These calculated values have been blurred a little, so none is exact

monoclinic HfO2 in P21/c, Mg on Hf's site next to interstitial Cu by approximate HSE06 -> binding energy (positive if they attract) (between neutral defects) 7.39 eV
hexagonal SiC (silicon carbide) in P6₃mc, selenium–vacancy pair moving on the silicon sublattice, 4H, charge state -2 by approximate r2SCAN -> migration barrier (within the (0 0 1) plane) 5.28 eV
wurtzite gallium nitride, pair made of a zinc-for-gallium substitution and a vacant nitrogen site by approximate HSE06 -> binding energy (positive if they attract) (Zn_Ga(-1) + v_N(+1) → Zn_Ga–v_N(0)) 1.01 eV
c-silicon, pair made of nitrogen on a lattice site and interstitial carbon by approximate HSE06 -> transition level below conduction band (0/-1) 0.33 eV
alpha-Al2O3 in R-3c, Ca on Al's site next to a vacancy of Al by approximate HSE06 (remark: Ca_Al–v_Al(+3) can rearrange into a lower defect; the host may rearrange around Ca_Al–v_Al(+3); Ca_Al–v_Al(+2) can rearrange into a lower defect; the host may rearrange around Ca_Al–v_Al(+2); Ca_Al–v_Al can rearrange into a lower defect) -> transition level above valence band (+3/+2) -0.09 eV
alpha-quartz SiO2 in P3221, B on Si's site next to interstitial Na by approximate HSE06 -> binding energy (positive if they attract) (Fermi level at mid-gap) 1.3 eV
beta-silicon nitride, pair made of a germanium-for-silicon substitution and a vacant nitrogen site by approximate HSE06 -> transition level above valence band (-2/-3) 4.36 eV
wurtzite aluminum nitride in P6₃mc, pair made of a calcium-for-aluminum substitution and a vacant nitrogen site by approximate HSE06 -> binding energy (positive if they attract) (Ca_Al(-1) + v_N(+1) → Ca_Al–v_N(0)) 1.37 eV
β-Ga2O3 in C2/m, Sn on Ga's site next to interstitial H by approximate HSE06 -> binding energy (positive if they attract) (between neutral defects) 0.11 eV
monoclinic InGaZnO₄ (IGZO) in P2/m, pair made of a nitrogen-for-oxygen substitution and a vacant oxygen site, compositionally ordered alloy by approximate HSE06 (remark: the host may rearrange around N_O–v_O(+7); N_O–v_O(+7) may not be converged; N_O–v_O(+6) may not be converged) -> transition level above valence band (+7/+6) -0.11 eV
monoclinic ordered Hf₀.₅Zr₀.₅O₂ in Pc, pair made of a nitrogen-for-oxygen substitution and a titanium-for-hafnium substitution, compositionally ordered alloy by approximate HSE06 -> binding energy (positive if they attract) (N_O(-1) + Ti_Hf(-2) → N_O–Ti_Hf(-3)) -0.72 eV
cubic Cu₂O (cuprous oxide) in Pn3̄m, tin interstitial migration, cuprite, charge state 0 by approximate r2SCAN (remark: The lowest form's or the saddle's largest moves, in the smaller cell and then in HSE06, add up to over 0.8 Å, so HSE06's value is less sure) -> migration barrier (in all three dimensions) 1.22 eV